Surrogate-model predictions

surrogate HSE06 gives La on the Zn sublattice immediately neighbouring Si at a site normally held by O in InGaZnO4 (space group P2/m) (an ordered alloy) a complex binding energy, La_Zn(+1) + Si_O(0) → La_Zn–Si_O(+1) of 0.38 eV.
ML-estimated HSE06 predicts that F on O's site next to Mg on Si's site in orthorhombic Si2N2O has a defect-pair binding energy for F_O(+1) + Mg_Si(0) → F_O–Mg_Si(+1) of 1.58 eV.
surrogate HSE06 predicts that a nearest-neighbor pair of nitrogen in place of one oxygen atom and boron on the titanium site in anatase TiO2 (remark: shallow levels aren't counted) has a E(+4/-2) − E_VBM of 2.52 eV.
surrogate HSE06 predicts that a complex of substitutional Hf on the Zn sublattice and the Zn vacancy in zinc-blende ZnTe has a binding energy (attraction positive) for Hf_Zn(+2) + v_Zn(-2) → Hf_Zn–v_Zn(0) of 1.34 eV.
surrogate HSE06 predicts that a complex of substitutional sulfur on the oxygen sublattice and scandium replacing a zirconium atom in HfZrO4 (space group Pc) (an ordered alloy) (remark: shallow levels aren't counted) has a ε(+5/+3) referenced to the valence band edge of 1.26 eV.
ML-predicted HSE06 gives an extra, interstitial O atom beside Be at an In site in bixbyite In2O3 (space group Ia-3) a binding energy (positive if they attract) (Be_In(0) + O_i(+1) → Be_In–O_i(+1)) of 1.77 eV.
surrogate HSE06 gives the C vacancy beside In in place of one C atom in 4H-SiC a binding energy (positive if they attract) (In_C(0) + v_C(+2) → In_C–v_C(+2)) of 2.23 eV.
ML-HSE06 gives the V_C-K_i pair in diamond (C) (remark: shallow levels aren't counted) an energy of the +1/0 transition above the valence band top of 0.91 eV.
estimated HSE06 gives the Ni interstitial directly beside the Ti-on-Hf substitution in monoclinic HfO2 a complex binding energy, Ti_Hf(0) + Ni_i(+2) → Ti_Hf–Ni_i(+2) of 0.44 eV.
estimated HSE06 predicts that a Cu atom at an interstitial site next to interstitial Ni in zinc-blende ZnSe (remark: shallow levels aren't counted) has a transition level above valence band (+3/+2) of 0.09 eV.
ML-estimated HSE06 gives sulfur in place of one selenium atom paired with a vacant tungsten site in bulk 2H-WSe2 a binding energy evaluated at mid-gap of 0.35 eV.
ML-HSE06 gives an interstitial Li atom adjacent to the Fe-on-Zn substitution in wurtzite ZnO (space group P63mc) a binding energy (positive if they attract) (Fermi level at the conduction band's bottom) of 0.09 eV.
ML-predicted HSE06 gives the first-neighbour pair formed by a single Cr interstitial and the Cr interstitial in silicon (remark: shallow levels aren't counted) a (+2/+1) level measured from the valence band maximum of 0.51 eV.
estimated r2SCAN predicts that migration of interstitial Au in CdTe (space group F-43m) (zinc-blende, charge +3) has a kinetic barrier to long-range diffusion of 0.84 eV.
ML-estimated HSE06 gives P on N's site next to interstitial Fe in β-Si3N4 a binding energy (positive if they attract) (P_N(+1) + Fe_i(+1) → P_N–Fe_i(+2)) of 0.76 eV.
estimated HSE06 predicts that interstitially diffusing Sn carrying total charge +2 in Sc2O3 (space group Ia-3) (bixbyite) has a kinetic barrier to long-range diffusion of 1.66 eV.